Estimates, from a fitted model

# ML-estimated high-frequency dielectric constant; ML-estimated thermal conductivity [W/(cm K)]
Li0.08Ag0.92AsS2 (R-3, no. 148): 7.5 0.0053
Mg0.8Zn0.2As2: 9 0.0259
Pd2S4Si: 7.3 0.0434
Ge3MgO18Rb3Ta5: 4.0 0.0141
ScAl3Cl12: 2.7 0.0124
As3NiO8: 3.8 0.093
CoH3: 10 0.189
CdCl (cadmium monochloride): 4.2 0.0127
Rb2CoGe3O9: 3.0 0.0180
IF3 (iodine trifluoride): 2.9 0.0114
Sn0.85Ir0.15O: 6.9 0.0291
As2Be2Eu: 10 0.087
Mg0.4Nb1.6Pb1.83O6.39: 5.7 0.0106
BiAsTeS2: 19 0.0066
TbGaO3: 3.9 0.057
Mg0.56Nb1.44Pb1.83O6.39: 5.6 0.0114
SbF5: 2.0 0.0257
Se3TbY: 7.6 0.0123
Ca2Sb1.98Nb0.02O7: 3.6 0.0285
LiBr0.23I0.77: 3.6 0.0088
As2S6Sn: 7.0 0.0224
MnS3Sr: 7.5 0.0122
TbSeS: 9 0.0187
Gd2Mn2O7: 6.4 0.0423